Predictions of a model fitted to DFT for known or invented materials:

ML-r2SCAN meta-GGA run on Zn2LaAs2 in No. 164 finished: energy of formation = -0.8 eV/atom
ML-r2SCAN+U run on Mg2FeO5In in No. 55, (201) surface finished: ionization energy = 5.2 eV